1. NaCdInF6 [P-31c]: ML-r2SCAN shifted to the HSE06 gap ordinary refractive index at 589 nm 1.5